# Learned estimates of DFT results

## Cs2Cd2AsI3 in P-4m2
ML-r²SCAN+rVV10 and r²SCAN results
hole Frohlich coupling: 3.0